Rough figures, taken from calculations and perturbed at random.

[approximate r2SCAN] The activation energy of diffusion for diffusion of the Sn_Ti-Va_Ti complex in Ti (P6_3/mmc, no. 194, hcp) is 2.8 eV.
The table lists the approximate HSE06 + spin-orbit coupling segregation energy from the bulk for a-Ti0.50(Si,Ge)0.50/Si0.5Ge0.5 contact sample #13 with C_Ge at film site #1 (5 Ti + 1 Ge coordination) as about -0.67 eV.
The approximate HSE06 functional places the transition level above valence band (+4/+1) for an oxygen divacancy (VO–VO) in zircon-type ZrSiO4 at about 3.10 eV.
If approximate r²SCAN+rVV10 with HSE06 band edges is used for GeI2 on BiITe (remark: this method failed a lab check: barrier for holes), the resulting hole barrier from the lower sheet into the upper is about 0.1 eV.
Result for the carbon-gallium pair (CAs–GaAs) in GaAs, approximate r2SCAN level, binding energy (positive if they attract) (C_As(-1) + Ga_As(-2) → C_As–Ga_As(-3)): -0.58 eV.
Note on diffusion of the Cu_Zr-Va_Zr complex in ZrN (Fm-3m, no. 225, rock-salt): migration barrier (in all three dimensions) with approximate r2SCAN is 3.22 eV.
Evaluating the partition energy (inside Si0.5Ge0.5 less inside Si) for Se in place of Ge or Si at the interface of Si0.5Ge0.5 on Si(001) (1.69×10¹⁴ per cm²) (remark: the alloy is an ordered stand-in) with approximate HSE06 gives about -0.1 eV.
Question: For Zn0.125Cd0.8125Mg0.0625Se/CdSe on GaSb(001), what is the hole barrier from the first layer into the second in approximate HSE06 + spin-orbit coupling? Answer: about -0.10 eV.
Checked the approximate HSE06 transition level above valence band (-1/-3) for the gallium-oxygen pair (GaAs–OAs) in GaAs (remark: the host may rearrange around Ga_As–O_As(-3); at or just beyond a band edge in HSE06) and got about 2.05 eV.
The approximate r²SCAN+rVV10 with HSE06 band edges value of the conduction offset (film less substrate) for monoclinic LuTaO4 (11-1) on tetragonal Ca4Sb2O (001) is -0.02 eV.
With exchange and correlation described by approximate r²SCAN (Ansatz, unrelaxed), the shift of the electron barrier for substitutional Al on Si site 2 (3 Ge and 1 Si neighbors) in layer 2 of the a-Ti0.50(Si,Ge)0.50/Si0.5Ge0.5 interface (sample 11) is 0.75 eV.
In the case of the sulfur-silicon pair (SN–SiAl) in AlN, the binding energy (positive if they attract) (between neutral defects) from approximate HSE06 is about 2.18 eV.
Estimated shift of the electron barrier for the indium dopant replacing silicon at site 4 of atomic plane 2 (coordinated by 4 Si) at the interface between silicon and amorphous Ti0.50Si0.50, sample 24 (approximate r²SCAN (VASP, relaxed)): about 0.4 eV.
Within the approximate r2SCAN approximation, the binding energy (positive if they attract) (Sr_Hf(0) + Sr_Hf(0) → Sr_Hf–Sr_Hf(0)) for the strontium-strontium pair (SrHf–SrHf) in monoclinic HfO2 (remark: the host may rearrange around Sr_Hf–Sr_Hf(0); the host may rearrange around Sr_Hf(0)) takes the value 1.4 eV.
